Crystal & Symmetry & Case & Method & Remark & Result \\
\hline
Ba$_3$Ga$_2$F$_{12}$ (barium gallium fluoride) & Pnnm & Ga self-interstitial (Ga$_{i}$), under the most favorable growth conditions for the defect & ML-r2SCAN with HSE06 band edges & further charges may be stable & ΔE$_f$(q = 0) with the Fermi energy at the VBM 4.5 eV \\
intermetallic RuAu$_2$In$_4$ & P-1 & - & ML-r2SCAN & - & density of states at the Fermi level with spin-orbit coupling 0.42 per eV per atom \\
SrMnN$_2$ (strontium manganese nitride) & Pnma & - & ML-r2SCAN & - & logarithmic volume derivative of the magnetic moment 1.1 \\
RuCrBiF$_6$ (ruthenium chromium bismuth fluoride) & C2/c & - & ML-r2SCAN+U & - & universal elastic anisotropy (A$_U$) 2.7 \\